Estimated by a model fitted to DFT

## monoclinic GaInO4Zn (P2/m), P_Ga–P_O center, ordered alloy
ML-estimated HSE06 results
binding energy (positive if they attract) (P_Ga(+2) + P_O(+3) → P_Ga–P_O(+5)): -0.91 eV

## rhombohedral LaAlO3 (R-3c), Ag on Al's site next to interstitial Cl
surrogate HSE06 results
binding energy (positive if they attract) (Ag_Al(-2) + Cl_i(+1) → Ag_Al–Cl_i(-1)): 1.02 eV

## beta-Ga2O3, Ge_Ga–Ga_i center
ML-estimated HSE06 results
binding energy (positive if they attract) (Ge_Ga(+1) + Ga_i(+1) → Ge_Ga–Ga_i(+2)): -0.15 eV

## monoclinic HfO2 (P21/c), N on O's site next to a vacancy of O
surrogate HSE06 results
binding energy (positive if they attract) (N_O(+4) + v_O(+2) → N_O–v_O(+6)): -1.09 eV